Surrogate-model predictions

When a CaMg2As2(0001) (P-3m1)/hafnium diselenide (0001) (P-3m1) stack is calculated with ML-estimated r²SCAN+rVV10, the work of separation per unit area is 0.48 J/m².